Rough figures, taken from calculations and perturbed at random

| Crystal | Case | Functional | Remark | Result |
|---|---|---|---|---|
| α-Al2O3 | Ge_Al substitution paired with a vacancy on the Al site | approximate HSE06 | Ge_Al–v_Al(-4) may not be converged; Ge_Al–v_Al can rearrange into a lower defect | -2/-4 ionization level above the VBM 7.15 eV |
| monoclinic HfO2 | complex of silicon at a hafnium site and a hafnium vacancy | approximate HSE06 | the host may rearrange around Si_Hf–v_Hf(0); Si_Hf–v_Hf can rearrange into a lower defect; the host may rearrange around v_Hf(0) | binding energy of the 0 complex 1.23 eV |